# Output of a DFT surrogate for real and hypothetical materials (not first-principles results)

When monolayer TiS3 on Os(0001) is calculated with ML-r2SCAN+rVV10 with HSE06 band edges (remark: this method failed a lab check), the n-type Schottky barrier is 0.05 eV.
We ran ML-r2SCAN on TaVWNi3 (No. 11) and found that its predicted VBM–CBM gap is 0.00 eV.
When amorphous Si50Ti25Al19P6 oxide is calculated with ML-r2SCAN+rVV10 (remark: a learned potential made the glass), the ρ is 2.62 g/cm^3.
When a Zr3InS(001) slab (No. 63) is calculated with ML-RPBE, the N adsorption energy (RPBE) is -2.53 eV.
We ran ML-r2SCAN+rVV10 on monolayer bismuth selenide/bismuth(01-12) and found that its unrelaxed work of adhesion is 0.35 J/m².
When HfTi3O8 (No. 8) is calculated with ML-HSE06, the E_f is -3.29 eV atom⁻¹.
We ran ML-r2SCAN and r2SCAN+rVV10 on Rb3AlAs2 (C2/c) and found that its high-frequency dielectric constant ε∞ is 5.66.
We ran ML-HSE06 with spin–orbit coupling on the Cd0.9375Zn0.0625Te/Mg0.75Cd0.25Te heterojunction on CdTe(001) (remark: this method failed a lab check) and found that its ΔEc (Cd0.25Mg0.75Te relative to Zn0.0625Cd0.9375Te) is 0.68 eV.